an ML model of a dielectric-dependent hybrid + spin-orbit coupling gives the β-AlInxGa1−xO3 (x = 0.25)/β-AlGaO3 heterojunction, strained to β-Al0.25Ga1.75O3 (001) (remark: this method failed a lab check) a hole barrier from the first layer into the second of -0.01 eV.